{"formula": "HgZn2F6", "sg": "P42/mnm", "case": "(100) surface", "xc": "ML-r2SCAN", "IP [eV]": 8.40}
{"formula": "1L-h-BN/AuIn2(111)", "xc": "ML-r²SCAN+rVV10", "rigid work of separation [J/m²]": 0.28}
{"formula": "Hf4ZrB4", "sg": "C2/m", "xc": "ML-r2SCAN", "electron-phonon resistivity at 300 K [micro-ohm cm]": 32.0}
{"formula": "(2 1 1) C4 Ga1 Ti3 surface", "sg": "Pm-3m", "xc": "ML-r2SCAN", "DFT-r2SCAN adsorption energy of atomic chlorine [eV]": -1.91}